ML estimates for real and hypothetical materials (not calculations):

Within ML-r²SCAN+rVV10, non-crystalline Se$_{68}$Hf$_{16}$Ga$_{10}$S$_6$ (remark: a learned potential made the glass) is found to have a tensile modulus of 27.4 GPa.

the amorphous ZrO$_2$–BiPb interface was studied in ML-DFT (r2SCAN) (remark: a learned potential made the glass; this method failed a lab check), where its effective work function (EWF) equals 4.23 eV.

Within ML-r²SCAN+rVV10 with HSE06 band edges, cubic ScF$_3$(110)/ferroelectric orthorhombic ZrO$_2$(110) is found to have a valence band lineup (film measured from the substrate) of -2.67 eV.

MnSiSnSe$_5$ (C222) was studied in ML-r²SCAN+rVV10 (remark: without LO-TO splitting), where its top zone-centre optical mode equals 447 cm^-1.

A (11$\bar{2}$0) slab of silver iron oxide AgFeO$_3$ (R$\bar{3}$) was studied in ML-r²SCAN+U+rVV10, where its ionization potential (IP) equals 6.55 eV.

the rubidium potassium uranium telluride Rb$_2$KUTe$_4$ (P2/m) was studied in ML-DFT (r2SCAN), where its bulk modulus B$_0$ equals 19.1 GPa.

Within ML-r²SCAN+D3, non-crystalline Se$_{78}$Ge$_{16}$Te$_6$ (remark: a learned potential made the glass) is found to have an estimated band gap excluding tail states of 1.64 eV.

Within ML-r²SCAN+rVV10, the Si$_2$Ir$_2$O$_7$(001) surface (P2$_1$) is found to have an ionization potential (IP) of 6.14 eV.